Formula  Space group  Functional  Maximum longitudinal piezoelectric voltage coefficient g33* [mV m/N]
RuP3O9  Cc  ML-r2SCAN and HSE06  33
orthorhombic beta-lithium aluminium oxide  -  ML-DFT-r2SCAN  117
SnPSe  P213  ML-DFT-r2SCAN  45
ordered Sn0.25Ge0.5Si0.25  I-42d  ML-DFT-r2SCAN  1
ZnMgS2  Cm  ML-DFT-r2SCAN  60
Ag2CdSiSeS3  Cm  ML-DFT-r2SCAN  91
SrP2TeO9  P-421c  ML-DFT-r2SCAN  49
ordered In0.75Ga0.25P  I-42m  ML-DFT-r2SCAN  4